Estimates, from a fitted model

Each compound, then its ML-estimated band gap [eV]
Pb4Se3S = 0.25
Cu2.03Zn1.04Ge0.66Si0.155Sn0.155Se4 = 1.38
I₆Rb₂Se = 1.27
intermetallic SrBe₂Bi₂ = 0.33
Cd₀.₉Ba₀.₁PSe₃ = 2.33
GaH₃O₆Zr₃ = 4.18
Y₂CdMnO₆ (yttrium cadmium manganese oxide) = 2.15
Ca₃Sn₀.₅Ge₀.₅H₂ = 1.00
Ti₀.₉₇Cu₀.₀₃O₂ (titanium copper oxide) = 3.19
Br₂ClF₄H₅ = 4.68
dysprosium indate = 3.65
P₀.₉₂Si₀.₀₈ = 1.55
Sn₀.₉₇B₀.₀₃O₂ = 3.87
K₃Li₄La₇O₁₄ (potassium lithium lanthanum oxide) = 5.23
Ag₂Cr₂Na₃S₇Sm = 1.36
F₂H₈N₂O₂Si₁₆ = 2.00
Sr4Ga5Bi3Se4S12 = 2.07
TmFeCu2Si2O9 = 2.35
Ba₆Ga₂Se₁₁Si = 2.40
Cs₂.₉₄Rb₀.₀₆SbS₄ = 2.94
Ca₂.₉₄Sr₀.₀₆SnO (calcium strontium tin oxide) = 0.74
Lu₀.₃₆Tm₀.₆₄VO₄ (lutetium thulium vanadium oxide) = 3.64
Li1.8As0.2Se (Fm-3m) = 2.47
GdGeLiO₄ = 5.68
Ag₃AsCu₂S₁₁ = 1.53
Ag₂.₁Zn₁.₀₂O₀.₁₅₄Ge₀.₆₁₆Si₀.₂Se₄ = 1.68
K₀.₇Li₁.₃ZrTeO₆ = 3.99
Sr₃Nb₂ZnO₉ (strontium niobium zinc oxide) = 3.83
FeO₈S₃Zn = 3.23
Rb₀.₉Cs₀.₁YbSe₂ (rubidium cesium ytterbium selenide) = 2.04
EuLiAs = 0.87
SrSc2Se4 = 1.81